Estimates, from a fitted model

# ML-estimated melting point [K]; ML-estimated heat conductivity [W/m·K]; ML-estimated Young modulus [GPa]
Tl4SnSe3 = 867 0.51 40
ScSn$_{3}$ = 1042 27 50
Ta$_{7}$YO$_{19}$ = 1875 2.7 140
CaAl = 1167 32 59
LaCsTe$_{2}$ = 1495 1.2 36
LiInCl4 = 627 1.3 21
Ru$_{3}$Hf = 2397 33 280
BrNO = 263 2.3 14
Mg$_{3}$Fe$_{2}$O$_{6}$ = 1929 9 210
Ag3TmCl6 = 730 0.36 19
Pt$_{3}$Ga$_{3}$Zn = 1274 38 160
Ca$_{2}$GeO$_{3}$ (P2$_{1}$/m) = 1578 3.1 110
BrCl = 219 1.2 12
NbFeP = 2088 12 350
Al2Ni3S2 = 1223 14 130
B$_{3}$Ir (I$\bar{4}$2m) = 1841 26 320
Ga$_{2}$Pd$_{3}$Se$_{2}$ = 1023 9 80
RbTeCN = 533 1.4 16
PrP$_{2}$ = 1720 2.3 110
FeI$_{3}$ = 619 1.1 20
SrKF$_{3}$ = 1372 3.2 57
NaCo2 = 1085 24 80
CoTe4H4 = 538 1.7 27
Ga$_{2}$Nb = 1576 16 200
CrAgSb$_{2}$S$_{6}$ = 957 0.9 47
Tl$_{2}$SnBi$_{2}$Se$_{6}$ = 869 0.44 40
ClF = 176 1.8 13
Co$_{2}$O = 1550 19 120
Ir$_{3}$Mn = 2280 42 430
Ir$_{6}$FeMn (Pm$\bar{3}$m) = 2132 30 410
Cu$_{2}$Ca$_{3}$ = 781 40 34
Ba3Y2As2O11 = 2028 2.6 140